# Machine-learning estimates for real and hypothetical materials

When Mg3ScCdInTe7 (space group Pnma, orthorhombic) is calculated with ML-r2SCAN+rVV10, the elastic tensor component C12 is 28 GPa.

We ran ML-r²SCAN on InRhBiO6 (space group P-31c) and found that its N(EF) is 0.278 per eV per atom.

We ran ML-r²SCAN on ZnRh3S6 (space group Cmmm, orthorhombic) and found that its elastic tensor component C66 is 40.2 GPa.

When Rb4Ba2CeThS8 (space group P-3, trigonal) (300 K) is calculated with ML-r2SCAN+rVV10, the percent of lattice heat conduction due to interband phonon tunneling is 8.7.